At the ML-r²SCAN+rVV10 level, the interface between Sc(0001) and rhenium trioxide-structured ReO3(110) (remark: this method failed a lab check) shows an interfacial work of separation of 5.35 J/m^2.
According to ML-r²SCAN+rVV10, the interface between Zr(0001) and bismite-structured Bi2O3(010) (remark: this method failed a lab check) has an interfacial work of separation of 3.96 J/m^2.
According to ML-r²SCAN+rVV10, the interface between Al(001) and Si-terminated W5Si3-structured Mo5Si3(110) (remark: this method failed a lab check) has an interfacial work of separation of 2.50 J/m^2.
According to ML-r²SCAN+rVV10, the interface between TiN(001) and scheelite-structured LiYF4(101) (remark: this method failed a lab check) has an interfacial work of separation of 0.71 J/m^2.
According to ML-r²SCAN+rVV10, Al(111) on Mo2N(101) (anti-anatase structure) (remark: this method failed a lab check) has an interfacial work of separation of 3.15 J/m^2.
According to ML-r²SCAN+rVV10, the interface between Pt3Sn(111) and Nb-terminated aluminium diboride-structured NbB2(0001) (remark: this method failed a lab check) has an interfacial work of separation of 4.88 J/m^2.
At the ML-r²SCAN+rVV10 level, the interface between CuAu(101) and ilmenite-structured ZnTiO3(10−14) (remark: this method failed a lab check) shows an interfacial work of separation of 0.91 J/m^2.
According to ML-r²SCAN+rVV10, the interface between TiN(001) and SiC(110) (zinc blende type) (remark: this method failed a lab check) has an interfacial work of separation of 1.79 J/m^2.
At the ML-r²SCAN+rVV10 level, the interface between CuZn(110) and rock salt-structured CaO(001) (remark: this method failed a lab check) shows an interfacial work of separation of 0.78 J/m^2.
According to ML-r²SCAN+rVV10, the interface between Pd(001) and Ta-terminated TaN(10−11) (tungsten carbide type) (remark: this method failed a lab check) has an interfacial work of separation of 5.10 J/m^2.
At the ML-r²SCAN+rVV10 level, the interface between Ga(010) and matlockite-structured LaOBr(001) (remark: this method failed a lab check) shows an interfacial work of separation of 0.23 J/m^2.
At the ML-r²SCAN+rVV10 level, AgMg(110) on AlF3(11−20) (rhombohedral trifluoride structure) (remark: this method failed a lab check) shows an interfacial work of separation of 0.48 J/m^2.
According to ML-r²SCAN+rVV10, the interface between Pt(111) and FeB-structured TiSi(001) (remark: this method failed a lab check) has an interfacial work of separation of 4.61 J/m^2.
At the ML-r²SCAN+rVV10 level, the interface between Co(0001) and rutile-structured ZnF2(110) (remark: this method failed a lab check) shows an interfacial work of separation of 0.79 J/m^2.
At the ML-r²SCAN+rVV10 level, the interface between CuAu(101) and BaO-terminated cubic perovskite-structured BaZrO3(001) (remark: this method failed a lab check) shows an interfacial work of separation of 0.80 J/m^2.
According to ML-r²SCAN+rVV10, the interface between Ir(001) and TaN-terminated ε-Fe2N-structured Ta2N(11−21) (remark: this method failed a lab check) has an interfacial work of separation of 5.65 J/m^2.